Machine-learning estimates, not calculations

* carbon (Fd-3m, #227), interstitial Cr diffusion, diamond-cubic, singly positive: estimated HSE06 hybrid DFT migration barrier 2.05 eV
* tungsten (Im-3m, #229), diffusion of the Ge_W-V_W complex, bcc: ML-predicted r2SCAN meta-GGA migration barrier 2.12 eV
* titanium monocarbide (Fm-3m, #225), diffusion of the Ta_Ti-V_Ti complex, rock-salt: ML-estimated r2SCAN meta-GGA migration barrier 5.5 eV
* lanthanum(III) oxide (P-3m1, #164), interstitial Se diffusion, hexagonal, doubly positive: ML-r2SCAN meta-GGA migration barrier 1.29 eV
* silicon dioxide (P3221, #154), interstitial Cu diffusion, α-quartz, singly negative: ML-estimated r2SCAN meta-GGA migration barrier 0.26 eV
* gallium(III) arsenide (F-43m, #216), diffusion of the F_As-V_As complex, zinc-blende, singly positive: surrogate HSE06 hybrid DFT migration barrier 2.58 eV
* disilicon dinitride oxide (Cmc21, #36), interstitial Ga diffusion, orthorhombic, triply positive: surrogate HSE06 hybrid DFT migration barrier 0.74 eV
* gallia (C2/m, #12), diffusion of the P_O-V_O complex, β-phase, singly negative: ML-r2SCAN meta-GGA migration barrier 3.79 eV
* CdTe (F-43m), Bi migration by the interstitial mechanism, zinc-blende, charge +2: estimated r2SCAN meta-GGA migration barrier 0.97 eV
* germanium oxide (P3121, #152), interstitial Mn diffusion, α-quartz, singly positive: surrogate r2SCAN meta-GGA migration barrier 0.31 eV
* gallium(III) nitride (P63mc, #186), diffusion of the Cd_Ga-V_Ga complex, wurtzite, net charge -4: ML-estimated r2SCAN meta-GGA migration barrier 2.2 eV
* zirconium orthosilicate (I41/amd, #141), interstitial Re diffusion, zircon-type, doubly positive: ML-estimated r2SCAN meta-GGA migration barrier 1.19 eV
* magnesia (Fm-3m, #225), diffusion of the Sb_Mg-V_Mg complex, rock-salt, singly positive: ML-HSE06 hybrid DFT migration barrier 3.27 eV
* yttrium aluminum garnet (Ia-3d, #230), interstitial C diffusion, garnet, net charge 0: surrogate r2SCAN meta-GGA migration barrier 1.36 eV
* zirconium oxide (P21/c, #14), interstitial Nb diffusion, monoclinic, triply positive: estimated r2SCAN meta-GGA migration barrier 2.41 eV
* InGaAs2 (P-4m2, #115), diffusion of the Si_As-V_As complex, ordered zinc-blende, doubly negative: ML-HSE06 hybrid DFT migration barrier 2.53 eV